Rough figures, taken from calculations and perturbed at random

## α-Al2O3 (R-3c), 1NN complex of Y at a site normally held by Al with F on the O sublattice
approximate HSE06 results
neutral-state association energy: 1.23 eV

## silicon, nearest-neighbour configuration of Al occupying one Si site and Bi substituting for Si
approximate HSE06 results
binding energy of the neutral pair: 1.8 eV